# ML estimates for materials that may not exist

formula & space group & case & theory & remark & result \\
\hline
K2Si3Te2As3 & P21/c & - & ML-hybrid DFT (HSE06) & - & electronic permittivity 6.40 \\
V$_{3}$In$_{2}$Hg & No. 2 & - & ML-DFT (r2SCAN) & - & shear modulus 43.5 GPa \\
Er$_{4}$Rh$_{7}$Sb$_{6}$(111) surface & No. 229 & - & ML-r2SCAN+rVV10 & - & surface energy 1.38 J/m² \\
K$_{5}$Nb(CN)$_{8}$ & No. 82 & - & ML-DD-r2SCANH with spin-orbit coupling & - & predicted band gap 3.80 eV \\
Sn$_{2}$(CN$_{2}$)$_{3}$ & No. 161 & - & ML-G0W0 with spin-orbit coupling & - & predicted band gap 3.92 eV \\
A15 Ta & - & single palladium impurity atom & ML-DFT (r2SCAN) & - & heat of solution from its element -1.00 eV \\
Ag$_{2}$WF$_{8}$ & No. 164 & - & ML-hybrid DFT (HSE06) & - & predicted band gap 3.62 eV \\
Rb$_{2}$MgSnTe$_{4}$ & No. 121 & - & ML-hybrid DFT (HSE06) & - & predicted band gap 1.72 eV \\
monolayer HfS2 on NiAl(110) & - & - & ML-r2SCAN+rVV10 & - & unrelaxed work of separation 0.57 J/m² \\
RbBaBiF$_{6}$ & No. 9 & - & ML-r2SCAN+U & without LO-TO splitting & top optical phonon 415 cm⁻¹ \\
amorphous Si$_{0.79}$Ta$_{0.17}$Ti$_{0.04}$O$_{2.085}$ & - & - & ML-DFT (r2SCAN) & a learned potential made the glass & predicted gap with tail states 4.11 eV \\
monolayer α-In2Se3 (octahedral In down) on VN(100) & - & - & ML-r2SCAN+rVV10 & - & unrelaxed work of separation 0.75 J/m² \\
C-doped Mo at 400 K & - & - & ML-DFT (r2SCAN) & - & free energy of segregation to grain boundaries -2.27 eV \\
CaNiIn2 & Cmcm & - & ML-DFT (PBEsol) & - & bulk modulus 65 GPa \\
MnHf$_{4}$S$_{8}$(0001) surface & No. 166 & - & ML-DFT (r2SCAN) & - & work function 3.87 eV \\
melt-quenched amorphous Si16.8Bi15.1Ti3.9O64.2 & - & - & ML-r2SCAN+rVV10 & a learned potential made the glass & formation energy -2.39 eV/atom \\
Sr48Mg7BiAu16 & P3m1 & - & ML-DFT (r2SCAN) & - & bulk modulus 20.8 GPa \\
Na$_{2}$Ba$_{2}$(SO$_{4}$)$_{3}$ & No. 198 & - & ML-hybrid DFT (HSE06) & - & energy of formation -2.14 eV per atom \\
MgMn$_{3}$GeSe$_{2}$(110) surface & No. 129 & from the bulk band edges & ML-r2SCAN+rVV10 & - & ionization potential 4.30 eV \\
SrCaTlO$_{3}$F & No. 129 & - & ML-hybrid DFT (HSE06) & - & predicted band gap 2.05 eV \\
MoSi2-type TaNi$_{2}$(001) on rhombohedral Bi$_{2}$Te$_{3}$(0001) & - & - & ML-r2SCAN+rVV10 & this method failed a lab check & work of separation 1.81 J/m² \\
Bi$_{4}$Te$_{3}$As$_{6}$Se$_{6}$S$_{6}$ & No. 31 & - & ML-DFT (r2SCAN) & - & hole mass 0.63 m_e \\
AgSbSnSe$_{3}$ & No. 156 & - & ML-r2SCAN+rVV10 & - & shear modulus 18.4 GPa \\
ordered NaIn$_{0.5}$Ga$_{0.5}$Sn$_{2}$ & No. 122 & - & ML-hybrid DFT (HSE06) & - & predicted band gap 0.53 eV \\
bixbyite Dy$_{2}$O$_{3}$ & - & substitutional Pm on the Dy site (Pm$_\text{Dy}$), in the growth that favours it most & ML-r2SCAN with HSE06 band edges & further charges may be stable & formation energy with Fermi level in mid gap 0.05 eV \\
LuAlO3 & R3c & Al on Lu's site & an ML model of the study of a defect (r2SCAN, against HSE06's band edges) & further charges may be stable & defect's formation energy in mid-gap, under the growth that favours it 1.77 eV \\
La2O3 & Fdd2 & - & ML-DD-r2SCANH with spin-orbit coupling & - & predicted band gap 5.72 eV \\
TaIn6Te2S8 & I41/a & (100) surface & an ML model of the study of adsorption in HSE06+D4 (starting from r2SCAN's structures) & - & adsorption energy of H by HSE06+D4 -0.29 eV \\
Ta$_{3}$V(11$\bar{1}$) surface & No. 5 & - & ML-DFT (PBEsol) & - & surface energy 2.82 J/m² \\
ZrSi$_{3}$ electrode on a-SiO$_{2}$ & - & - & ML-DFT (r2SCAN) & a learned potential made the glass; this method failed a lab check & effective work function 4.18 eV \\
MgZnAl$_{3}$(100) surface & No. 107 & - & ML-DFT (r2SCAN) & - & work function 4.07 eV \\
monolayer HfS$_{2}$ on a ZrSiSe electrode & - & - & ML-r2SCAN+rVV10 with HSE06 band edges & this method failed a lab check & electron barrier 0.29 eV \\